Q: What does ML-r2SCAN+U give for LaCu3In4O12 (space group Im-3)?
A: The second-order elastic constant C44 is 75.1 GPa.

Q: What does ML-r2SCAN give for Bi3(BO3)S3 (space group P-1)?
A: The second-order elastic constant C44 is 23.5 GPa.